According to ML-r2SCAN, the interface between LaPb₃ and Ga₂AsSb(001) has a specific interfacial energy of 0.0 J m-2.
At the ML-r²SCAN+rVV10 level, Fm-3m Co2FeAl(110) on I-42d MgGeAs2(110) (remark: this method failed a lab check) shows an interface separation energy of 2.3 J m-2.
According to ML-r2SCAN, Sr₃CaSi₄O₁₂ (space group P1̄, No. 2) has a B0 of 81 GPa.
At the ML-PBEsol level, HfIn (space group Pm3̄m, No. 221) shows an enthalpy of formation of -0.1 eV atom⁻¹.
At the ML-r2SCAN level, a pair of Fe_Zr and Zr_Fe antisite defects in Zr₄FeP (space group P4/mcc, No. 124) (charge: 0) shows a close anti-site pair energy of 2.2 eV.
According to an ML model of a dielectric-dependent hybrid + SOC, the LaₓBi₁₋ₓScO₃ (x = 0.5)–KTaₓSb₁₋ₓO₃ (x = 0.25) heterointerface grown on Ba₀.₅Sr₀.₅TiO₃(001) (remark: this method failed a lab check) has a valence band offset (first layer relative to the second layer) of 1.6 eV.
According to an ML model of a dielectric-dependent hybrid + SOC, the YₓBi₁₋ₓScO₃ (x = 0.5)–KTaO₃ heterointerface grown on KTa₀.₂₅Nb₀.₇₅O₃(001) (remark: this method failed a lab check) has a conduction band offset (second layer relative to the first layer) of -1.4 eV.
At the ML-r2SCAN level, a (110)-oriented Ni₄Si₃ surface (space group I4̄3d, No. 220) shows an electron work function of 4.9 eV.